| compound | symmetry | system | theory | remark | transition level ε(0/+) measured from the VBM [eV] |
|---|---|---|---|---|---|
| barium scandium tantalum oxide Ba$_{2}$ScTaO$_{6}$ | Fm$\bar{3}$m | Mo$_{Ta}$ center | ML-r²SCAN with HSE06 band edges | further charges may be stable | 3.32 |
| ZnAl2Te4 | I-4 | P on Al's site | ML-HSE06 | further charges may be stable | 0.96 |
| ordered Mg$_{0.5}$Zn$_{0.5}$Se | Pnma | Zn$_{Se}$ center | ML-HSE06 | further charges may be stable | 1.85 |
| AgHg2InS4 | I-42m | Hg on Ag's site | ML-r²SCAN+rVV10 with HSE06 band edges | further charges may be stable | 0.88 |
| ordered KAlTe$_{0.5}$Se$_{1.5}$ | C2 | Si$_{Al}$ center | ML-r²SCAN with HSE06 band edges | further charges may be stable | 2.32 |
| YBiO3 | R3c | Zr on Y's site | ML-HSE06 | further charges may be stable | 3.46 |
| calcium aluminum oxide CaAl$_{2}$O$_{4}$ | Fddd | Al$_{Ca}$ center | ML-HSE06 | further charges may be stable | 5.02 |
| Ga$_{8}$Ti$_{6}$Sc$_{4}$Zr$_{3}$O$_{36}$ | R$\bar{3}$ | O$_{i}$ center | ML-r²SCAN with HSE06 band edges | further charges may be stable | 1.16 |
| sodium protactinium arsenide NaPaAs$_{2}$ | R$\bar{3}$m | Te$_{As}$ center | ML-HSE06 | further charges may be stable | 1.43 |
| Ge$_{7}$H$_{10}$Al$_{3}$FNO$_{12}$P$_{3}$ | P$\bar{1}$ | V$_{O}$ center | ML-DD-RSH-CAM | further charges may be stable | 2.54 |
| AgVO$_{3}$·H$_{2}$O | Pnma | W$_{V}$ center | ML-r²SCAN+rVV10 with HSE06 band edges | further charges may be stable | 2.36 |
| magnesium aluminum oxide MgAl$_{2}$O$_{4}$ | Imma | O$_{i}$ center | ML-HSE06 | further charges may be stable | 1.06 |
| magnesium scandium vanadium oxide Mg$_{11}$Sc$_{2}$V$_{8}$O$_{34}$ | Cmcm | Vac$_{O}$ center | ML-r²SCAN with HSE06 band edges | further charges may be stable | 4.06 |
| ScVO2(SeO3)2 | P21/c | interstitial Sc | ML-r²SCAN with HSE06 band edges | further charges may be stable | 2.40 |
| ordered Cs$_{0.5}$Na$_{0.5}$SH | I4/m | Na$_{S}$ center | ML-HSE06 | further charges may be stable | 3.43 |
| rubidium bismuth selenide Rb$_{3}$BiSe$_{3}$ | P2$_{1}$3 | Bi$_{Rb}$ center | ML-HSE06 | further charges may be stable | 1.38 |
| ordered ZnSiAs$_{1.5}$P$_{0.5}$ | C2 | V$_{P}$ center | ML-HSE06 | further charges may be stable | 0.66 |
| platinum selenide PtSe | P4$_{2}$/mmc | Na$_{i}$ center | ML-HSE06 | further charges may be stable | 1.25 |
| calcium rhenium nitride CaReN$_{3}$ | C2/c | Sn$_{Ca}$ center | ML-HSE06 | further charges may be stable | 1.39 |
| Mg3MoN4 | Pmn21 | O on N's site | ML-r²SCAN with HSE06 band edges | further charges may be stable | 3.33 |
| SiS$_{2}$ | I$\bar{4}$2d | F$_{S}$ center | ML-r²SCAN with HSE06 band edges | further charges may be stable | 2.13 |
| Na2BaTiO4 | P-3 | W on Ba's site | ML-HSE06 | further charges may be stable | 4.45 |
| C$_{10}$H$_{17}$NO | P$\bar{1}$ | S$_{N}$ center | ML-r²SCAN with HSE06 band edges | further charges may be stable | 2.12 |
| InCa$_{2}$LiSiS$_{6}$ | Pmn2$_{1}$ | Sn$_{In}$ center | ML-r²SCAN with HSE06 band edges | further charges may be stable | 2.13 |